PbScS3 in No. 3 / ML-r²SCAN / ε_elec from r2SCAN 9.0
ZrSi2(010)/rhombohedral CuAlO2(01-12) interface / ML-r2SCAN+rVV10 with HSE06 band edges (remark: this method failed a lab check) / n-type Schottky barrier 1.25 eV
Ca2SnSb4As10 in No. 62, (100) facet, from the bulk band edges / ML-r2SCAN+rVV10 / IP 4.41 eV
barium monoselenide in No. 225, La on the Ba site / ML-r2SCAN+rVV10 with HSE06 band edges (remark: further charges may be stable) / E(0/+) - E_VBM 2.77 eV
CaMg2Ga2N4 in No. 8, at 300 K / ML-r²SCAN / isotopically pure κph 9.5 W/mK
Sc4Zn2AgAl in No. 166 / ML-r²SCAN / formation energy per atom -0.39 eV atom⁻¹
ScFeMoO6 in No. 1 / ML-r²SCAN / bulk modulus B0 158 GPa
(NH4)2NbCl4·2H2O in P42/mnm / ML-r2SCAN+rVV10 / effective mass of a hole (m*h) 20.6 m₀
MgIn2SiP4 in No. 7, (010) facet / an ML model of the study of adsorption in HSE06 (starting from r2SCAN+rVV10's structures) / hybrid-DFT (HSE06) adsorption energy for *H 0.33 eV
Sr5Sb3F in No. 140, (001) facet, from the bulk band edges / ML-HSE / IP 4.05 eV
amorphous Zr56H21Si9O14 at 2.343 g/cm³ / ML-r²SCAN (remark: a learned potential made the glass) / static dielectric constant 17.5
ScGe11In in C2/m / ML-r²SCAN / estimated band gap Eg 0.00 eV
MnAu2F8 in No. 2 / ML-r2SCAN+U / shear modulus G 13.7 GPa
B3Ru3Al4Te2 in No. 115 / ML-HSE / formation energy per atom -0.36 eV atom⁻¹
TiNb2MoO10 in No. 182 / ML-r²SCAN / estimated band gap Eg 2.28 eV
InGaAs2(100) [zincblende (110)] with a SrTiN2(001) overlayer, fit 2 / ML-r2SCAN+rVV10 (remark: this method failed a lab check) / work per unit area to separate the interface into two free surfaces 0.59 J/m^2
Zn2Co4Ge in R-3m, (0001) surface / ML-r²SCAN / surface energy γ 1.22 J/m^2
Ge0.9375Sn0.0625/ZnSe0.9375Te0.0625, (001) orientation, at the in-plane lattice constant of GaAs / ML-HSE06 with spin–orbit coupling (remark: this method failed a lab check) / electron barrier from Ge0.9375Sn0.0625 into ZnSe0.9375Te0.0625 0.15 eV
HgGa4Se7 in No. 1 / ML-HSEsol / estimated band gap Eg 2.03 eV
SiO2(001) (α-cristobalite structure)/CuZn(110) interface / ML-r2SCAN+rVV10 with HSE06 band edges / n-type Schottky barrier 3.36 eV
SrLa2CuO5 in No. 71 / ML-r2SCAN+U / average electron effective mass 2.67 m₀
largely disordered Lu3Nb on a-HfO2, interfacial oxygen 2 nm⁻² / ML-r²SCAN (remark: a learned potential made the glass) / unrelaxed work of adhesion 4.52 J/m^2
Ba2CrAsO6 in No. 194, (10-12) facet, from the bulk band edges / ML-HSE / IP 6.08 eV
Rb2Pd3Se4 in No. 70, neutral Se vacancy, Se-rich / ML-r²SCAN / energy of formation 2.23 eV
Ti2Si6B24Rh9W3 in No. 47 / ML-r²SCAN / shear modulus G 153 GPa
InAs0.875Sb0.125/In0.5625Al0.4375As0.6875Sb0.3125, (001) orientation, at the in-plane lattice constant of GaSb / ML-HSE06 with spin–orbit coupling (remark: this method failed a lab check) / electron barrier from InAs0.875Sb0.125 into In0.5625Al0.4375As0.6875Sb0.3125 0.64 eV
Hf3Zr11SbN14 in No. 221 / ML-r²SCAN / formation energy per atom -1.76 eV atom⁻¹
Pd3Pt2Se2S6 in P21/c / ML-HSE / high-frequency relative permittivity 11.2
melt-quenched amorphous Te0.74Sb0.26 / an ML model of a learned potential / dens. 6.09 g/cm^3
amorphous Ge43Sb7Te48Si2 / ML-HSE (remark: a learned potential made the glass) / estimated electronic band gap ignoring tail states 1.24 eV
Ta3VInFe3Se2O20 in R-3, at 300 K / ML-r2SCAN+U / isotopically pure κph 2.95 W/mK
MnPtZn4 in P21/m / ML-r²SCAN / unscreened plasma frequency 4.17 eV